# Neural-network predictions for possibly hypothetical materials

Compound & Functional & Remark & Effective work function [eV] \\
\hline
AgCo3/a-ZrO2 & ML-r2SCAN meta-GGA & a learned potential made the glass; this method failed a lab check & 4.12 \\
crystalline Hf3Ti/a-HfSiO4, with 7 O/nm² at the interface & ML-r2SCAN meta-GGA & a learned potential made the glass; this method failed a lab check & 3.88 \\